Predictions of a model fitted to DFT for possibly hypothetical materials (not simulated directly).

When the junction between strontium zirconate and BaSn<sub>0.25</sub>Ti<sub>0.75</sub>O<sub>3</sub> on KTa<sub>0.25</sub>Nb<sub>0.75</sub>O<sub>3</sub>(001) is calculated with an ML model of a dielectric-dependent hybrid+SOC (remark: this method failed a lab check), the valence band offset of SrZrO<sub>3</sub> with respect to BaSn<sub>0.25</sub>Ti<sub>0.75</sub>O<sub>3</sub> is -0.52 eV.

When the (O_C + C_O) defect complex in monoclinic Sr<sub>2</sub>CaNiC<sub>4</sub>O<sub>12</sub> (P2<sub>1</sub>/c) (charge: 0) is calculated with ML-r2SCAN, the formation energy of a close antisite pair is 7.59 eV.

When the (100) face of cubic BaVO<sub>3</sub> is calculated with ML-r2SCAN, the specific surface energy is 1.00 J/m^2.

When Tm on Mg's site in MgGa2O4 (P4122) (in the growth that favours it most) is calculated with ML-r2SCAN with HSE06 band edges (remark: further charges may be stable), the defect formation energy with E<sub>F</sub> halfway between the VBM and CBM is 0.41 eV.